Estimates for ideal, clean interfaces

| crystal | method | work per unit area to separate the interface into two free surfaces [J/m^2] |
|---|---|---|
| Ag2GeS3(100)/ScVO4(100) stack | ML-estimated r2SCAN+rVV10 | 0.36 |